Learned estimates of DFT results for possibly hypothetical materials (not first-principles results).

Q: What does ML-r2SCAN give for Cu₄Ge₁₀Li₃Sr₃Zr₃ in Pnma?
A: The Young's modulus is 130 GPa.